{"compound": "La3Mn18Al10Ga6Sn18", "space_group": "Cm", "method": "ML-r2SCAN meta-GGA", "predicted E_gap [eV]": 0.0}
{"compound": "Zn2ZrTiN4", "space_group": "Pc", "method": "ML-r2SCAN meta-GGA", "predicted E_gap [eV]": 2.4}
{"compound": "RaCa7W8O32", "space_group": "P1", "method": "ML-r2SCAN meta-GGA", "predicted E_gap [eV]": 4.5}
{"compound": "FrAsIF3", "space_group": "C2/m", "method": "ML-r2SCAN meta-GGA", "predicted E_gap [eV]": 3.7}
{"compound": "Zr8Cr12Cu4As5S15", "space_group": "R-3", "method": "ML-r2SCAN meta-GGA", "predicted E_gap [eV]": 0.0}
{"compound": "Ba6SbP2", "space_group": "C2/m", "method": "ML-r2SCAN+rVV10", "predicted E_gap [eV]": 0.0}
{"compound": "Cu8Fe4O11", "space_group": "P1", "method": "ML-r2SCAN+U", "predicted E_gap [eV]": 0.6}
{"compound": "BaIr4Si4", "space_group": "P4/mmm", "method": "ML-r2SCAN meta-GGA", "predicted E_gap [eV]": 0.0}